At the ML-DFT (r2SCAN) level, the (110) surface of CuNPtSr₂ (space group #123) shows an E_vac − E_F of 2.26 eV.
At the ML-r²SCAN+rVV10 with HSE06 band edges level, MgSiN₂(010) (Pna2₁)/HfS₃(001) (P2₁/m) shows a valence band offset ΔE_v (positive if lower in HfS₃) of 0.28 eV.
At the ML-DFT (r2SCAN) level, GaS₆Sm₃ (space group #58) (remark: 4f levels left out) shows a predicted electronic band gap of 1.17 eV.
At the ML-hybrid DFT (HSE06) level, the (001) surface of O₅PRuSn (space group #2) (from the bulk band edges) shows an ionization potential (IP) of 5.51 eV.